Surrogate-model predictions

ML-predicted r²SCAN+rVV10 run on NbSe₃ (001)/V₂GaC (0001) interface finished: work of separation = 3.27 J/m²
ML-predicted r²SCAN+rVV10 run on ZrTe₂ (0001)/BaO₂H₂ (001) interface (remark: this method failed a lab check: work of separation) finished: work of separation = 0.35 J/m²
ML-predicted r²SCAN+rVV10 run on P-3m1 PdTe2(0001) on Cmcm TiSi2(001) finished: work of separation = 1.16 J/m²
ML-predicted r²SCAN+rVV10 run on NbAs (001)/Lu₂Ti₂O₇ (110) interface (remark: this method failed a lab check: work of separation) finished: work of separation = 2.21 J/m²